- crystalline Ag$_3$V/a-Al$_2$O$_3$ interface, with 7 interfacial O atoms per nm²: ML-r2SCAN (remark: a learned potential made the glass; this method failed a lab check) effective work function 5.47 eV
- largely disordered MnLa/a-HfO$_2$ interface: ML-r2SCAN (remark: a learned potential made the glass; this method failed a lab check) effective work function 3.34 eV
- Ca3Ta on amorphous ZrO2: ML-r2SCAN (remark: a learned potential made the glass; this method failed a lab check) effective work function 3.54 eV
- Ba3Au on amorphous ZrO2: ML-r2SCAN (remark: a learned potential made the glass; this method failed a lab check) effective work function 3.54 eV
- CaZn/a-Al$_2$O$_3$ interface: ML-r2SCAN (remark: a learned potential made the glass; this method failed a lab check) effective work function 3.29 eV
- largely disordered HfSr/a-Al$_2$O$_3$ interface: ML-r2SCAN (remark: a learned potential made the glass; this method failed a lab check) effective work function 3.16 eV
- Lu$_3$Ga/a-ZrO$_2$ interface: ML-r2SCAN (remark: a learned potential made the glass; this method failed a lab check) effective work function 3.58 eV
- crystalline AlTc/a-HfSiO$_4$ interface, with 7 interfacial O atoms per nm²: ML-r2SCAN (remark: a learned potential made the glass; this method failed a lab check) effective work function 4.63 eV
- crystalline Ag$_3$TiN$_4$/a-Al$_2$O$_3$ interface, with 7 interfacial O atoms per nm²: ML-r2SCAN (remark: a learned potential made the glass; this method failed a lab check) effective work function 5.61 eV
- crystalline V$_3$MoN$_4$/a-HfO$_2$ interface, with 4.5 interfacial O atoms per nm²: ML-r2SCAN (remark: a learned potential made the glass; this method failed a lab check) effective work function 5.31 eV
- W3Tl on amorphous ZrO2: ML-r2SCAN (remark: a learned potential made the glass; this method failed a lab check) effective work function 4.16 eV
- largely disordered AlIr/a-HfO$_2$ interface, with 2 interfacial O atoms per nm²: ML-r2SCAN (remark: a learned potential made the glass; this method failed a lab check) effective work function 4.35 eV